According to ML-HSE06, the AgFeZnSiTe₄ (1 0 0) surface in I4̄ (from the bulk band edges) has a valence band maximum below the vacuum level of 5.4 eV. According to ML-HSE06, the B₄HfO₈ (7 1 1̄) surface in C2/m (from the bulk band edges) has a valence band maximum below the vacuum level of 9.0 eV.